Compound	Method	Remark	Formation energy [eV per atom]
glassy Sn₂₃.₅Mg₈.₈Ga₂.₉Ti₁.₅O₆₃.₂	ML-r2SCAN+rVV10	a learned potential made the glass	-2.06
melt-quenched amorphous yttrium-tantalum-indium (46 at.% Y, 32 at.% Ta and 22 at.% In)	ML-r2SCAN+rVV10	a learned potential made the glass	0.02